# Properties predicted by machine learning for possibly hypothetical materials (not simulated directly)

| Compound | Symmetry | Method | Phonon contribution to the Helmholtz free energy (T = 50 K) [meV atom⁻¹] |
|---|---|---|---|
| intermetallic Ta5W4Zn | P4/mmm | ML-r2SCAN | 26.8 |
| SrZrGe2O7 | P21/c | ML-r2SCAN | 69.6 |
| cesium zinc phosphide CsZn4P3 | P4/mmm | ML-r2SCAN | 29.0 |
| Zn2OS | I-42d | ML-r2SCAN | 48.1 |
| hafnium zinc silicide HfZnSi | Pnma | ML-r2SCAN | 36.9 |
| MgZnSiSe4 | I-4 | ML-r2SCAN+rVV10 | 35.0 |
| Y2HfSnW2O12 | P2 | ML-r2SCAN | 64.5 |
| intermetallic Mn5In3 | P63/mcm | ML-r2SCAN | 25.4 |
| calcium neodymium bismuth oxide Ca2NdBiO6 | P21/c | ML-r2SCAN | 54.5 |
| yttrium selenide Y3Se4 | I-43d | ML-r2SCAN+rVV10 | 23.5 |
| manganese iron oxide MnFe32O37 | Cmcm | ML-r2SCAN | 59.0 |
| intermetallic Ag2AuInZr4 | I-4 | ML-r2SCAN | 22.0 |
| radium lanthanum scandium sulfide Ra3LaScS6 | R-3c | ML-r2SCAN+rVV10 | 28.6 |
| K9Na3Co4O12 | P3 | ML-r2SCAN+U | 45.5 |
| LaNbSiGe3O12 | P-3 | ML-r2SCAN | 78.3 |
| Cs2NaInF6 | Fm-3m | ML-r2SCAN+rVV10 | 36.3 |